Surrogate-model predictions

| Compound | Space group | System | Theory | Result |
|---|---|---|---|---|
| MgO | Fm-3m | Re at a site normally held by Mg adjacent to substitutional P on the O site | estimated HSE06 | binding energy for E_F pinned at the conduction band's bottom 0.61 eV |
| α-SnO | P4/nmm | complex of Mn at a Sn site and Na on the Sn site | ML-HSE06 | binding energy (positive if they attract) (Mn_Sn(+1) + Na_Sn(-1) → Mn_Sn–Na_Sn(0)) 0.44 eV |
| α-Al2O3 | R-3c | Cd on Al's site next to Ga on Al's site | ML-estimated HSE06 | binding energy for Cd_Al(-1) + Ga_Al(-2) → Cd_Al–Ga_Al(-3) -0.61 eV |
| 3C-SiC | - | vacancy of C next to interstitial Na | ML-HSE06 | reaction energy gain for v_C(0) + Na_i(+1) + e⁻ → v_C–Na_i(0) 1.33 eV |
| bulk 2H-MoS2 | - | 1NN complex of substitutional Be on the Mo site with a single P atom replacing Mo | ML-HSE06 | binding energy for all-neutral constituents 0.68 eV |
| wurtzite GaN | P63mc | Fe at a site normally held by Ga and Ga at an interstitial site on neighbouring sites | surrogate HSE06 | pair binding energy (Fe_Ga(0) + Ga_i(+3) → Fe_Ga–Ga_i(+3)) 1.03 eV |
| rutile GeO2 | P42/mnm | single Be atom replacing Ge adjacent to Ga at a site normally held by Ge | ML-estimated HSE06 | energy released by the reaction Be_Ge(-1) + Ga_Ge(-1) → Be_Ge–Ga_Ge(-2) -0.16 eV |
| cubic Y2O3 | Ia-3 | Zn_Y substitution beside In replacing an Y atom | ML-HSE06 | neutral-state association energy 0.28 eV |
| ZnTe | F-43m | C_Zn-Se_Te pair | ML-predicted HSE06 | charge-conserving binding energy for C_Zn(0) + Se_Te(0) → C_Zn–Se_Te(0) 0.41 eV |
| 2H-WS2 | P63/mmc | Ti substituting for W with the F_S substitutional defect as its nearest neighbour | ML-predicted HSE06 | binding energy with the Fermi level at mid-gap 1.72 eV |
| α-quartz SiO2 | - | nearest-neighbor pair of interstitial O and Mg substituting for Si | estimated HSE06 | binding energy (attraction positive) for Mg_Si(-1) + O_i(0) → Mg_Si–O_i(-1) 1.98 eV |
| wurtzite ZnO | - | phosphorus substituting for oxygen paired with sulfur in place of one oxygen atom | estimated HSE06 | binding energy of the +1 complex 0.57 eV |
| InGaZnO4 | P2/m | As on Ga's site next to a vacancy of O, an ordered alloy | estimated HSE06 | E_B (neutral) 0.84 eV |
| zinc-blende BAs | - | S on As's site next to Sn on B's site | surrogate HSE06 | binding energy with the Fermi level at the valence band's top -0.36 eV |
| hafnon (HfSiO4) | - | Ba at a site normally held by Si with one O atom in place of a host Hf atom as its nearest neighbour | surrogate HSE06 | stabilization energy of the pair in Ba_Si(0) + O_Hf(+1) → Ba_Si–O_Hf(+1) 3.03 eV |
| cubic GaAs | - | Li on the Ga sublattice with the Nb-on-Ga substitution as its nearest neighbour | estimated HSE06 | binding energy (attraction positive) for Li_Ga(-2) + Nb_Ga(+1) → Li_Ga–Nb_Ga(-1) 0.7 eV |
| monoclinic HfO2 | P21/c | complex of phosphorus in place of one hafnium atom and a scandium atom occupying a hafnium site | ML-estimated HSE06 | binding energy for P_Hf(-1) + Sc_Hf(-1) → P_Hf–Sc_Hf(-2) 0.01 eV |
| CuAu-I ordered InGaAs2 | P-4m2 | Ca atom occupying an In site next to a Cu atom at an interstitial site, an ordered alloy | estimated HSE06 | complex binding energy for total charge 0 0.46 eV |
| silicon | - | complex of a missing Si atom and a Cr atom at an interstitial site | ML-HSE06 | binding energy (positive if they attract) (between neutral defects) 2.87 eV |
| tetragonal SrTiO3 | - | Ag on Sr's site next to I on O's site | ML-HSE06 | binding energy with pair and constituents neutral 3.4 eV |
| β-Ga2O3 | - | interstitial K beside a S atom occupying an O site | ML-HSE06 | association energy for S_O(0) + K_i(+1) → S_O–K_i(+1) 0.02 eV |
| Ge-I | - | F at an interstitial site in the first coordination shell of substitutional Te on the Ge site | ML-HSE06 | defect-pair binding energy for Te_Ge(+2) + F_i(-1) → Te_Ge–F_i(+1) 0.79 eV |
| Hf0.5Zr0.5O2 in hafnia's polar orthorhombic form, with Hf and Zr in alternate (001) planes | - | F on O's site next to interstitial Li | ML-predicted HSE06 | pair binding energy for a Fermi level at mid-gap -0.13 eV |
| rutile TiO2 | - | zinc replacing a titanium atom beside an As_O substitution | ML-estimated HSE06 | neutral binding energy 3.4 eV |